Estimated by a model fitted to DFT

Te(10-10) on top of HfSiO4(110); estimated r²SCAN+rVV10; work of separation: 0.29 J/m²
Cu(110) on top of W2C(101); estimated r²SCAN+rVV10; work of separation: 4.19 J/m²
MgCu2(111) on top of ScGe2(021); estimated r²SCAN+rVV10; work of separation: 2.69 J/m²
Pm-3m PdCu3(110) on Im-3m Ta(110); estimated r²SCAN+rVV10; work of separation: 4.47 J/m²
ScAl3(100) on top of HfSiO4(110); estimated r²SCAN+rVV10 (remark: this method failed a lab check: work of separation); work of separation: 1.18 J/m²
CuAl2(110) on top of TaIr3(111); estimated r²SCAN+rVV10; work of separation: 4.57 J/m²
BaWO4(001) (scheelite type) covered by Ca(111); estimated r²SCAN+rVV10 (remark: this method failed a lab check: a work of adhesion's change between two substrates); work of separation: 0.92 J/m²
NiSb(10-10) on top of LaGa2(10-11); estimated r²SCAN+rVV10; work of separation: 1.7 J/m²